At the ML-r2SCAN with HSE06 band edges level, a vacant germanium site in Sr₃GeO (Imma) (remark: further charges may be stable) shows a transition level above valence band (+1/0) of 0.59 eV. According to ML-r2SCAN with HSE06's shift, amorphous GeSiMgOx (Ge:Si:Mg = 65:22:13) (remark: a learned potential made the glass; this method failed a lab check) has a predicted Tauc gap of 4.69 eV. At the ML-DFT-r2SCAN level, amorphous Zr–Pd–Ti–N (46 at.% Zr, 19 at.% Pd, 9 at.% Ti and 26 at.% N) (remark: a learned potential made the glass) shows a formation energy of -1.04 eV/atom. At the ML-r2SCAN+rVV10 level, BL SiP (remark: this method failed a lab check) shows a work of separation of 0.255 J/m². At the ML-DFT-r2SCAN level, AgLa₂Al (Immm) shows a predicted band gap of 0.00 eV. At the ML-RPBE level, the (201) surface plane of AuSr₈N₂ (C2/m) shows an adsorption energy of O by RPBE of -2.28 eV. At the ML-r2SCAN+rVV10 level, Cr(110) on MoSi2(001) (molybdenum disilicide structure) (remark: this method failed a lab check) shows a work of separation of 4.22 J/m². According to ML-DFT-PBEsol, the (0001) surface plane of InPt₃ (P6₃/mmc) has a work function of 5.15 eV. According to ML-DFT-HSE06, YLa₄B₂AsO₁₃ (C2) has a predicted band gap of 5.45 eV. According to ML-DFT-r2SCAN, RuGa₂O₅ (R3̄m) has a formation energy of -1.57 eV/atom. At the ML-r2SCAN with HSE06 band edges level, a sodium substitutional on strontium in Tc₂SrBa₃N₆ (P3̄m1) (in the growth limit that most favours this defect) (remark: further charges may be stable) shows a formation energy with Fermi level in mid gap of 0.79 eV. According to ML-DFT-r2SCAN, the GdSi/InAs(110) interface has an interface energy of -0.42 J/m². At the ML-r2SCAN with HSE06 band edges level, interstitial O in LuMg2SbO6 (R3) (in the growth that favours it most) (remark: further charges may be stable) shows a formation energy with Fermi level in mid gap of 3.05 eV. At the ML-DFT-r2SCAN level, the (201̄) surface plane of ScLaSiO₅ (C2/c) shows an ionization energy of 6.35 eV. According to ML-DFT-HSE06, amorphous Mg57Al21Si16Ti6 oxide (remark: a learned potential made the glass) has a predicted gap with tail states of 4.81 eV. According to ML-DFT-r2SCAN, the MnSi/BP(110) interface has an interface energy of 2.64 J/m².